Estimates, from a fitted model

Thanks — so HgLiNaO₂ has an ML-estimated band gap of 2.72 eV, right?

The ML-estimated thermal conductivity of CoLaP is on the order of 0.066 W/(cm K).